These calculated values have been blurred a little, so none is exact

C on O's site next to interstitial H in HfO2 (Pca21) was studied in approximate DFT-HSE06, where its binding energy (positive if they attract) (Fermi level at the conduction band's bottom) equals -0.2 eV.

The complex formed by the C vacancy and F on the C site (VC–FC) in 4H-silicon carbide (P63mc, No. 186) was studied in approximate DFT-HSE06, where its binding energy (positive if they attract) (F_C(+1) + v_C(0) → F_C–v_C(+1)) equals 1.26 eV.